Rough figures, taken from calculations and perturbed at random.

Note on a complex of a Si dopant on an In site and H at an interstitial site in CuAu-type In0.5Ga0.5As (atomically ordered alloy): association energy (isolated defects minus complex) for Si_In^• + H_i^• ⇌ (Si_In-H_i)^•• with approximate HSE06 hybrid DFT is about 0.01 eV.
[approximate r2SCAN meta-GGA] The trap level Et − Ev (2-/1-) for Mg on Hf's site next to Ta on Hf's site in HfO2 (Pca21) is about 4.5 eV.
For reference, the approximate HSE06 hybrid DFT trap level Et − Ev (1-/1+) for a complex of a C dopant on an Al site and interstitial O in sapphire (Al2O3) is about 3.07 eV.
Next is a MoTe2/PtSeTe heterobilayer (remark: this method failed a lab check: barrier for holes), where approximate r²SCAN+rVV10 with HSE06 band edges puts the barrier height for holes going from PtSeTe to MoTe2 at about 0.00 eV.
With the approximate r2SCAN meta-GGA functional, the partition energy in In0.5Ga0.5As relative to InP for Al_Ga or Al_In at the In0.5Ga0.5As/InP(001) interface (1.43×10¹⁴ atoms/cm²) works out to 0.13 eV.
The approximate r2SCAN meta-GGA number for the segregation energy from bulk GaAs of Be_Al or Be_Ga at the AlAs/GaAs(001) interface (1.56×10¹⁴ atoms/cm²) is 0.0 eV.
When Al0.9Si0.1O1.55 on a GaAs substrate (remark: a learned potential made the glass; this method failed its lab check) is treated with approximate r²SCAN with hybrid band edges, the hole injection barrier is about 3.55 eV.
